# Surrogate-model predictions (not calculations)

BaSnO3(100) grown on CaZrO3(010) by ML-r²SCAN+rVV10 with HSE06 band edges -> valence offset (film less substrate) -0.01 eV
Gd3NbO7(100) grown on ZnAs(010) by ML-r²SCAN+rVV10 with HSE06 band edges (remark: 4f levels left out) -> valence offset (film less substrate) -3.24 eV
P-3m1 Pr2O2S(0001) on P63mc ZnO(11-20) by ML-r²SCAN+rVV10 with HSE06 band edges (remark: 4f levels left out) -> valence offset (film less substrate) 0.56 eV
Li2Te(111) grown on PbI2(0001) [4H polytype], coincidence cell 2 by ML-r²SCAN+rVV10 with HSE06 band edges -> valence offset (film less substrate) 1.99 eV